ML estimates for known or invented materials (not calculations)

When Li6Th2Sc2O11 (P31m) is calculated with ML-r2SCANh, the E_f is -3.00 eV per atom.
When KAuSe (Cmcm, no. 63) is calculated with ML-r2SCAN and r2SCAN+rVV10, the electronic contribution to the dielectric constant is 4.80.
We ran ML-DFT (r2SCAN) on Ti14B7PtC (I4/m, no. 87) and found that its shear elastic modulus is 103 GPa.
When amorphous Si60Al27Ti8Mg5 oxide is calculated with ML-DFT (r2SCAN) (remark: a learned potential made the glass), the predicted gap with tail states is 3.23 eV.
When an As antisite on the N site (As_{N}) in Ga4Te9As7N3 (C2/m, no. 12) (growth conditions giving the lowest defect formation energy) is calculated with ML-r2SCAN+rVV10 with HSE06 band edges (remark: further charges may be stable), the formation energy with the Fermi level at midgap is 1.15 eV.
When LiCaSb (Pnma) (at 300 K) is calculated with ML-r2SCAN+rVV10, the lattice thermal conductivity κ_pure of isotopically pure material is 4.5 W/(m·K).
We ran ML-r2SCAN+rVV10 with HSE06 band edges on monolayer α-In2Se3 (tetrahedral In down) on NbN(100) (remark: this method failed a lab check) and found that its electron injection barrier is 0.00 eV.
We ran ML-DFT (r2SCAN) on Ta2Mo3 (I4/mmm, no. 139) and found that its bare plasma frequency ω_pl is 6.92 eV.
We ran ML-r2SCAN+rVV10 on a learned potential's paths on migration of the Sr interstitial in strontium selenide (SrSe) (Fm-3m, no. 225) (ion charge: 2, path: the easiest) and found that its E_mig is 0.91 eV.
When amorphous silicon barium zirconium oxynitride (Ba/(Si+Ba+Zr) = 0.44, Zr/(Si+Ba+Zr) = 0.12, N/(N+O) = 0.14) is calculated with ML-r2SCAN with HSE06's shift (remark: a learned potential made the glass; this method failed a lab check), the predicted E_g (Tauc) is 4.50 eV.
When the Re(0001)/valentinite-type Sb2O3(100) interface is calculated with ML-r2SCAN+rVV10 with HSE06 band edges, the electron injection barrier is 1.18 eV.
We ran ML-DFT (r2SCAN) on an amorphous SiO2/HfO2 gate stack with 75% Pb–25% P oxide dipole layer (remark: a learned potential made the glass; this method failed a lab check; the HfO2 is largely crystalline) and found that its Vth change is -0.856 V.
We ran ML-DD-RSH-CAM on C on N's site in BeN2 (P43212) (remark: further charges may be stable) and found that its charge-state transition level (-/0) referenced to the VBM is 2.46 eV.
When cubic LiCl(100) on top of hexagonal GaN(10-10), fit 2 is calculated with ML-r2SCAN+rVV10 (remark: this method failed a lab check), the work of separation (WoS) is 0.64 J m⁻².
We ran ML-DFT (r2SCAN) on Gd4Zr3O12 (P2_1/c, no. 14) and found that its compression modulus is 160 GPa.
We ran ML-DFT (r2SCAN) on TiSn(SbO3)2 (R-3) and found that its predicted E_gap is 1.81 eV.
We ran ML-r2SCAN+U on Ca3FeInHf2GeO12 (I-42d, no. 122) and found that its compression modulus is 142 GPa.
When the Na(110)/SiC(110) (zinc blende type) interface is calculated with ML-r2SCAN+rVV10 with HSE06 band edges, the electron injection barrier is 0.48 eV.
We ran ML-DFT (r2SCAN) on Zn3In2Te6 (R3, no. 146) and found that its shear elastic modulus is 18.5 GPa.
When SrLu2Sn4Se12 (Cmcm) is calculated with ML-DD-RSH-CAM with spin-orbit coupling, the predicted E_gap is 1.35 eV.
We ran ML-r2SCAN+rVV10 with HSE06 band edges on a trigonal CaCd2Sb2(0001)/zircon-type HfSiO4(100) heterostructure and found that its valence-band offset (CaCd2Sb2 minus HfSiO4) is 5.19 eV.
When GaGeO3 (C2/c, no. 15) is calculated with ML-DFT (r2SCAN), the compression modulus is 112 GPa.
We ran ML-HSE06 + spin-orbit coupling on the interface of ZnTe with In0.25Al0.75As0.125Sb0.875 on a (001) GaSb substrate (remark: this method failed a lab check) and found that its valence-band offset (ZnTe minus In0.25Al0.75As0.125Sb0.875) is -0.43 eV.
We ran ML-r2SCAN+U on the (110) NiMnSi2O6 surface (C2/c, no. 15) (from the bulk band edges) and found that its E_vac − E_VBM is 6.52 eV.